# Surrogate-model predictions for possibly hypothetical materials (not calculations)

Q: What does ML-r²SCAN give for the neutral O vacancy in Mn₂Np₂O₇ (space group Cmc2₁) (O-rich)?
A: The defect formation energy is 3.89 eV.

Task: estimate the ML-r²SCAN result for Lu₃InGe₄O₁₄ (space group C2/m).
Answer: Tr(κ_L)/3 of the isotopically pure material at room temperature (BTE, r2SCAN functional) 3.8 W m⁻¹ K⁻¹

Task: estimate the ML-r²SCAN result for the (101) surface of Zn8In8Fe7BO32 (space group Fmm2).
Answer: surface energy 1.13 J/m²

Q: What does ML-HSE give for Cd2SiTe4 (space group I-4)?
A: The estimated VBM–CBM gap is 1.86 eV.